Machine-learning estimates, not calculations

We ran surrogate r2SCAN+rVV10 on a R3m Sb2TeSe2(0001)/Fm-3m SnF3(111) stack and found that its separation work is 0.2 J/m². When a R-3m Ti8C5(0001)/Fm-3m lead(111) stack is calculated with surrogate r2SCAN+rVV10, the separation work is 2.7 J/m². When a P-3m1 zirconium ditelluride (0001)/Cmcm La3TaO7(110) stack is calculated with surrogate r2SCAN+rVV10 (remark: this method failed a lab check: work of separation), the separation work is 0.6 J/m². When Im-3m Na(100) on Fd-3m MgRh2O4(100) is calculated with surrogate r2SCAN+rVV10 (remark: this method failed a lab check: work of separation), the separation work is 3.1 J/m². We ran surrogate r2SCAN+rVV10 on a Fm-3m aluminum(110)/I-42d zinc silicon arsenide (101) stack (remark: this method failed a lab check: work of separation) and found that its separation work is 0.9 J/m². When Fd-3m C(100) on R3c ZnSnO3(11-20) is calculated with surrogate r2SCAN+rVV10, the separation work is 3.2 J/m². We ran surrogate r2SCAN+rVV10 on Mo(110) on TiSi(210) (FeB structure) (remark: this method has passed no lab check, and failed one on pairs that react) and found that its ideal work of separation (W_sep) is 4.1 J/m². We ran surrogate r2SCAN+rVV10 on an I4/mmm titanium hydride (101)/Pm-3m VRh3(100) stack and found that its separation work is 4 J/m². When R3m InSe(0001) on R-3m TlBiTe2(0001) is calculated with surrogate r2SCAN+rVV10, the separation work is 0.2 J/m². We ran surrogate r2SCAN+rVV10 on a P-6m2 tungsten carbide (10-10)/Pm-3m NdCd(111) stack and found that its separation work is 3 J/m². We ran surrogate r2SCAN+rVV10 on a C2/c V2Se9(110)/C2/m aluminum niobate (001) stack and found that its separation work is 0.2 J/m². We ran surrogate r2SCAN+rVV10 on cobalt aluminide (110) bonded to Zr-terminated calcium zirconate (010) (remark: this method failed a lab check: a work of adhesion's change between two substrates) and found that its ideal work of separation (W_sep) is 1.4 J/m².